Crystal & Method & Remark & Predicted Tauc gap [eV] \\
\hline
amorphous Al0.9P0.1O1.6 & ML-r2SCAN with HSE06's shift & a learned potential made the glass; this method failed a lab check & 5.86 \\
amorphous As10La39Ge51 & ML-r2SCAN with HSE06's shift & a learned potential made the glass; this method failed a lab check & 1.85 \\
amorphous Si58Al42 oxynitride with 76% N & ML-r2SCAN with HSE06's shift & a learned potential made the glass; this method failed a lab check & 4.68 \\
amorphous Y2O3-HfO2-SiO2 (32.9 mol% SiO2 and 26.6 mol% Y2O3, balance HfO2) & ML-r2SCAN with HSE06's shift & a learned potential made the glass; this method failed a lab check & 5.82 \\
amorphous Sr0.88Ga0.12O1.06 & ML-r2SCAN with HSE06's shift & a learned potential made the glass; this method failed a lab check & 3.71 \\
amorphous Al78P22 oxide & ML-r2SCAN with HSE06's shift & a learned potential made the glass; this method failed a lab check & 6.24 \\
amorphous Ga14In11Se58Sn17 & ML-r2SCAN with HSE06's shift & a learned potential made the glass; this method failed a lab check & 1.22 \\
amorphous Al44Hf23Mg23Y10 oxide & ML-r2SCAN with HSE06's shift & a learned potential made the glass; this method failed a lab check & 5.74 \\
amorphous S26Sb23Se28Te23 & ML-r2SCAN with HSE06's shift & a learned potential made the glass; this method failed a lab check & 0.97 \\
amorphous S46Sb11Si20Te23 & ML-r2SCAN with HSE06's shift & a learned potential made the glass; this method failed a lab check & 1.38 \\
amorphous Hf0.86Si0.12Sn0.02OxNy (N/(N+O) = 0.5) & ML-r2SCAN with HSE06's shift & a learned potential made the glass; this method failed a lab check & 3.33 \\
amorphous Si26Ge21Te41Se12 & ML-r2SCAN with HSE06's shift & a learned potential made the glass; this method failed a lab check & 0.94 \\